Surrogate-model predictions for materials that may not exist (not first-principles results).

1. Gd₃InGa₂Cl₁₈ (C2): ML-r2SCAN+rVV10 electron effective mass 19.7 m_e
2. Fr₂TlNbF₆ (Cmce): ML-DFT (r2SCAN) electron effective mass 10.4 m_e
3. NaScO₂ (P6₃/mmc): ML-DFT (r2SCAN) electron effective mass 1.31 m_e
4. Ca₃YP₃ (P2₁3): ML-DFT (r2SCAN) electron effective mass 1.92 m_e